Surrogate-model predictions

Within ML-estimated r²SCAN+rVV10, a CrO2(110)/Pt2Si(101) stack is found to have a work of separation of 1.4 J/m².
Within ML-estimated r²SCAN+rVV10, P4/mmm MnPd(101) on P4/mmm FePt(101) is found to have a work of separation of 3.3 J/m².
a Ta3AlC2(0001)/IrGe(101) stack was studied in ML-estimated r²SCAN+rVV10, where its work of separation equals 4.7 J/m².
a ThTe(110)/CaO(100) stack was studied in ML-estimated r²SCAN+rVV10 (remark: this method failed a lab check: work of separation), where its work of separation equals 0.7 J/m².
Within ML-estimated r²SCAN+rVV10, a Rb3AuO(100)/BaWO4(001) stack is found to have a work of separation of 0.6 J/m².
Within ML-estimated r²SCAN+rVV10, C2/m TaSb2(20-1) on Pm-3m ErMg(110) is found to have a work of separation of 2.2 J/m².
Within ML-estimated r²SCAN+rVV10, the Al(111)/PbWO4(001) interface (remark: this method failed a lab check: a work of adhesion's change between two substrates) is found to have a work of separation of 1 J/m².
a BaI2(001)/CuGaO2(11-20) stack was studied in ML-estimated r²SCAN+rVV10, where its work of separation equals 0.5 J/m².
P4/mmm MnPt(001) on Fm-3m LiF(100) was studied in ML-estimated r²SCAN+rVV10 (remark: this method failed a lab check: work of separation), where its work of separation equals 0.8 J/m².
a TiW(111) [bcc (111)]/Ta2GaC(0001) stack was studied in ML-estimated r²SCAN+rVV10, where its work of separation equals 4.9 J/m².
Within ML-estimated r²SCAN+rVV10, the Y(0001)/rutile-structured GeO2(110) interface (remark: this method failed a lab check: a work of adhesion's change between two substrates) is found to have a work of separation of 4.6 J/m².
Within ML-estimated r²SCAN+rVV10, the Ag(001)/N-terminated Ta2N(11−21) interface (remark: this method has passed no lab check, and failed one on pairs that react) is found to have a work of separation of 1.5 J/m².
Within ML-estimated r²SCAN+rVV10, the Li(110)/RhSi(001) interface (remark: this method has passed no lab check, and failed one on pairs that react) is found to have a work of separation of 2.3 J/m².
a TiSi2(010) [Fddd]/TlAgTe(001) stack was studied in ML-estimated r²SCAN+rVV10 (remark: this method failed a lab check: work of separation), where its work of separation equals 1.4 J/m².
Within ML-estimated r²SCAN+rVV10, a TaNi2(001)/Co2Si(100) stack is found to have a work of separation of 5.3 J/m².
Within ML-estimated r²SCAN+rVV10, a Sn(110)/V2O5(001) stack (remark: this method failed a lab check: work of separation) is found to have a work of separation of 1 J/m².
Within ML-estimated r²SCAN+rVV10, a Hf3Al3C5(0001)/monoclinic Al2O3(100) stack (remark: this method failed a lab check: work of separation) is found to have a work of separation of 1.1 J/m².
Within ML-estimated r²SCAN+rVV10, the CuAu(101)/polar orthorhombic hafnia-structured ZrO2(210) interface (remark: this method failed a lab check: a work of adhesion's change between two substrates) is found to have a work of separation of 0.8 J/m².
a HfMo2(100)/CuAu3(100) stack was studied in ML-estimated r²SCAN+rVV10, where its work of separation equals 4.2 J/m².
a Ga(001)/Na(110) stack was studied in ML-estimated r²SCAN+rVV10, where its work of separation equals 1.2 J/m².
a Li(111)/FeAl3Si2(110) stack was studied in ML-estimated r²SCAN+rVV10, where its work of separation equals 1.8 J/m².
Within ML-estimated r²SCAN+rVV10, Ta(110) on RuO2(110) (rutile structure) (remark: this method has passed no lab check, and failed one on pairs that react) is found to have a work of separation of 4.8 J/m².
Within ML-estimated r²SCAN+rVV10, a BaO2(001)/BiOF(001) stack is found to have a work of separation of 0.8 J/m².
Within ML-estimated r²SCAN+rVV10, C2/c Pd5B2(100) on Pmmn RuB2(110) is found to have a work of separation of 3.5 J/m².
a ThP(100)/In(101) stack was studied in ML-estimated r²SCAN+rVV10, where its work of separation equals 1.2 J/m².
a LaRu2(110)/RbIO3(11-20) stack was studied in ML-estimated r²SCAN+rVV10 (remark: this method failed a lab check: work of separation), where its work of separation equals 3 J/m².
Within ML-estimated r²SCAN+rVV10, a Hf3Te2(001)/FeS2(100) stack (remark: this method failed a lab check: work of separation) is found to have a work of separation of 0.8 J/m².
Within ML-estimated r²SCAN+rVV10, a HgIn(11-20)/CoPt(101) stack is found to have a work of separation of 2.3 J/m².
Within ML-estimated r²SCAN+rVV10, a TiAl(101)/Ta2Se(001) stack is found to have a work of separation of 1.2 J/m².
Within ML-estimated r²SCAN+rVV10, Fm-3m NbN(100) on Fm-3m Au(111) is found to have a work of separation of 1.7 J/m².
Within ML-estimated r²SCAN+rVV10, a Ta5B6(010)/ScAuSn(100) stack (remark: this method failed a lab check: work of separation) is found to have a work of separation of 3 J/m².
an Ir3Si(110)/Bi(0001) stack was studied in ML-estimated r²SCAN+rVV10, where its work of separation equals 2.5 J/m².